Surrogate-model predictions

Formula	Symmetry	System	Method	Remark	Result
bixbyite Sc2O3	-	Zr(i), q = 0	ML-estimated r2SCAN	-	kinetic barrier to long-range diffusion 2.08 eV
fluorite-type NiSi2	-	vacancy-assisted W on Si sites (with V_Si)	surrogate r2SCAN	-	long-range migration barrier 2 eV
zinc-blende ZnTe	-	Cl substituting for Te directly beside Al on the Zn sublattice	ML-HSE06	shallow levels aren't counted	E(+2/0) − E_VBM 1.31 eV
tetragonal SrTiO3	-	Li_Ti-V_Ti complex	estimated HSE06	shallow levels aren't counted	-1/-3 ionization level above the VBM 1.25 eV
LiTaO3	R3c	diffusing Ag interstitials carrying total charge 0, rhombohedral	ML-estimated r2SCAN	-	migration barrier 1.31 eV
3C-SiC	-	substitutional Se on the Si site with Ba at a site normally held by Si as its nearest neighbour	ML-HSE06	-	binding energy (positive if they attract) (between neutral defects) 3.13 eV
zinc-blende ZnS	-	Y at a site normally held by Zn paired with interstitial Ni at nearest-neighbour distance	ML-predicted HSE06	-	reaction energy gain for Y_Zn(-1) + Ni_i(0) → Y_Zn–Ni_i(-1) 0.45 eV
HfZrO4	Pc	1NN complex of Y at a site normally held by Zr with Cu at an interstitial site, an ordered alloy	ML-HSE06	-	energy lowering upon pairing, Y_Zr(-1) + Cu_i(+1) → Y_Zr–Cu_i(0) 0.26 eV
monoclinic HfO2	-	Y_Hf-Co_i complex	estimated HSE06	shallow levels aren't counted	ε(-1/-2) above the valence band maximum 5.3 eV
Al2O3	C2/m	-5 state of the Li_Al-V_Al pair, θ-phase	ML-estimated r2SCAN	-	energy barrier for diffusion (excluding formation) 2.26 eV
α-Ge	-	Si_Ge substitutional defect as a nearest neighbour of a single Pt atom replacing Ge	ML-estimated HSE06	-	binding energy when E_F lies at mid-gap 0.05 eV
rutile SnO2	-	Si substituting for Sn next to Si substituting for Sn	surrogate HSE06	shallow levels aren't counted	depth of the +1/0 level below the CBM 1.93 eV
diamond cubic Si	-	Ag on Si's site next to interstitial Cl	ML-HSE06	shallow levels aren't counted	ε(+1/0) referenced to the valence band edge 0.38 eV
2H-MoS2	P63/mmc	Ga at a site normally held by Mo and the Be_Mo substitutional defect side by side	ML-estimated HSE06	shallow levels aren't counted	transition level above valence band (-2/-3) 1.1 eV
zinc-blende BAs	-	+2 state of interstitial Ru atoms	ML-predicted HSE06	-	migration barrier 2.6 eV
rutile (TiO2)	-	nearest-neighbor pair of a tellurium atom occupying an oxygen site and phosphorus substituting for titanium	surrogate HSE06	shallow levels aren't counted	transition level above valence band (+1/0) 3.23 eV
GeO2	P42/mnm	mobile interstitial I [+1], rutile	surrogate r2SCAN	-	rate-limiting migration barrier 0.73 eV
2H-WSe2	P63/mmc	nearest-neighbour pair of an interstitial H atom and Lu on the W sublattice	ML-HSE06	shallow levels aren't counted	transition level above valence band (0/-1) 0.42 eV
cubic GaP	-	sodium in place of one gallium atom paired with an iron atom at an interstitial site	ML-estimated HSE06	shallow levels aren't counted	position of the +1/0 level above the VBM 0.02 eV
diamond	-	Ti_i in charge state +2	estimated r2SCAN	-	hopping barrier for long-range diffusion 1.43 eV
zinc-blende GaAs	-	one Cu atom in place of a host Ga atom and Mn at an interstitial site side by side	ML-predicted HSE06	-	defect-pair binding energy for Cu_Ga(-1) + Mn_i(+2) → Cu_Ga–Mn_i(+1) 1.31 eV
GaN	P63mc	Ag(i) [+1], wurtzite	estimated r2SCAN	-	migration barrier 0.65 eV
wurtzite ZnO	-	1NN complex of the Zn monovacancy with Ta substituting for Zn	ML-predicted HSE06	-	Fermi-level-dependent binding energy at the valence band's top 1.1 eV
beta-Si3N4	-	Si on the N sublattice in the first coordination shell of Ba at a site normally held by Si	ML-HSE06	-	binding energy (positive if they attract) (Ba_Si(-2) + Si_N(+1) → Ba_Si–Si_N(-1)) 2.65 eV